Surrogate-model predictions

ML-r2SCAN+rVV10 predicts that Zn (0001) on In2O3 (11−20) (corundum structure) (remark: this method failed a lab check: a work of adhesion's change between two substrates) has a separation work of 0.93 J/m^2.

ML-r2SCAN+rVV10 gives LaBi (100)/LuRh2 (100) an ideal work of separation (W_sep) of 1.99 J/m^2.

ML-r2SCAN+rVV10 gives Ag (100)/HfC (100) an ideal work of separation (W_sep) of 1.66 J/m^2.

ML-r2SCAN+rVV10 gives MgAu (110)/HfGeTe4 (010) (remark: this method failed a lab check: work of separation) an ideal work of separation (W_sep) of 0.54 J/m^2.

ML-r2SCAN+rVV10 predicts that IrAs3 (110)/Cu2O (110) has an ideal work of separation (W_sep) of 1.67 J/m^2.

ML-r2SCAN+rVV10 gives CsAgO (100)/FeAs2 (010) an ideal work of separation (W_sep) of 0.8 J/m^2.

ML-r2SCAN+rVV10 gives Cs (110)/Mo3B2 (110) an ideal work of separation (W_sep) of 1.19 J/m^2.

ML-r2SCAN+rVV10 gives ScAl3 (111)/CaCd2As2 (0001) (remark: this method failed a lab check: work of separation) an ideal work of separation (W_sep) of 1.13 J/m^2.

ML-r2SCAN+rVV10 gives HfRu (110)/Co2AlSi2 (11-20) an ideal work of separation (W_sep) of 4.3 J/m^2.

ML-r2SCAN+rVV10 predicts that I4/mcm Fe2B(101) on Fm-3m YH2(111) has an ideal work of separation (W_sep) of 2.67 J/m^2.

ML-r2SCAN+rVV10 gives LaSe (100)/cubic C (111) (remark: this method failed a lab check: work of separation) an ideal work of separation (W_sep) of 3.34 J/m^2.

ML-r2SCAN+rVV10 predicts that Ibam V6Si5(011) on P63/mmc Ho(10-10) has an ideal work of separation (W_sep) of 3.24 J/m^2.

ML-r2SCAN+rVV10 gives Fm-3m PbF2(110) on Fd-3m Ge(100) an ideal work of separation (W_sep) of 0.47 J/m^2.

ML-r2SCAN+rVV10 gives Ni2Si (100)/LaZn5 (0001) an ideal work of separation (W_sep) of 3.34 J/m^2.

ML-r2SCAN+rVV10 predicts that TiTc (110)/Ta5Si3 (110) has an ideal work of separation (W_sep) of 4.99 J/m^2.

ML-r2SCAN+rVV10 predicts that Nb2B3 (111)/TiC (100) has an ideal work of separation (W_sep) of 3.01 J/m^2.

ML-r2SCAN+rVV10 gives BaAu2P4 (001)/MgF2 (100) an ideal work of separation (W_sep) of 0.26 J/m^2.

ML-r2SCAN+rVV10 gives Os (0001)/CuSbS2 (001) (remark: this method failed a lab check: work of separation) an ideal work of separation (W_sep) of 2.19 J/m^2.

ML-r2SCAN+rVV10 predicts that ScSi (111)/TaNi2 (001) has an ideal work of separation (W_sep) of 3.76 J/m^2.

ML-r2SCAN+rVV10 predicts that LaRh2 (110)/HfSe3 (001) (remark: this method failed a lab check: work of separation) has an ideal work of separation (W_sep) of 1.96 J/m^2.

ML-r2SCAN+rVV10 predicts that Nb3Te (111)/cubic ZnS (111)A (remark: this method failed a lab check: work of separation) has an ideal work of separation (W_sep) of 2.26 J/m^2.

ML-r2SCAN+rVV10 gives CoSi (111)/Tm (0001) an ideal work of separation (W_sep) of 4.44 J/m^2.

ML-r2SCAN+rVV10 predicts that I-4 Zr3Te(101) on P-6m2 WC(10-11) has an ideal work of separation (W_sep) of 3.87 J/m^2.

ML-r2SCAN+rVV10 gives Cmcm ScGe2(010) on P2/c ScTaO4(010) (remark: this method failed a lab check: work of separation) an ideal work of separation (W_sep) of 1.09 J/m^2.